Surrogate-model predictions

Calculations on P on O's site next to a vacancy of Hf in monoclinic HfO2 in P21/c with ML-HSE06 (remark: shallow levels aren't counted) yield an E(-1/+1) - E_VBM of 2.93 eV.
With estimated r2SCAN, we obtain for O migration by the interstitial mechanism in SiC in F-43m (3C, charge +2) a migration barrier of 3.56 eV.